{"compound": "intermetallic Y3PdAl3Sn2", "space_group": "P-62m", "system": "(10-10) face", "method": "an ML model of the study of adsorption in HSE06+D4 (starting from r²SCAN's structures)", "CO adsorption energy (HSE06+D4) [eV]": -1.5}
{"compound": "melt-quenched amorphous Si26.5Mg13O49.6N10.9", "method": "ML-r2SCAN", "remark": "a learned potential made the glass", "predicted band gap Eg including band-tail states [eV]": 3.6}
{"compound": "B3NS3", "space_group": "Pnma", "method": "ML-r2SCAN", "isotropic average of the lattice thermal conductivity tensor at 300 K without isotopic disorder (phonon Boltzmann equation, r2SCAN meta-GGA) [W/m·K]": 46}
{"compound": "amorphous SiO2/HfO2 interface modified by an oxide layer of 50 at.% Li and 50 at.% V on a cation basis", "method": "ML-r2SCAN", "remark": "a learned potential made the glass; this method failed a lab check; the HfO2 is largely crystalline", "Vth shift [V]": -0.72}
{"compound": "interface of Al0.25Ga0.75As0.125P0.875 with AlP (substrate: GaAs(001))", "method": "ML-HSE06 + SOC", "remark": "this method failed a lab check", "VBM of Al0.25Ga0.75As0.125P0.875 relative to AlP [eV]": 0.5}
{"compound": "amorphous Nb80Si20 oxide", "method": "ML-r²SCAN with HSE06's shift", "remark": "a learned potential made the glass; this method failed a lab check", "predicted optical gap E_opt from Tauc extrapolation [eV]": 4.3}
{"compound": "Pt(100) grown on BaHfN2(001)", "method": "ML-r²SCAN+rVV10", "remark": "this method failed a lab check", "work of separation (WoS) [J/m^2]": 1.9}
{"compound": "amorphous SiO2/HfO2 with an oxide layer of 75% Y and 25% Dy", "method": "ML-r2SCAN", "remark": "a learned potential made the glass; this method failed a lab check; the HfO2 is largely crystalline", "Vth shift [V]": -0.39}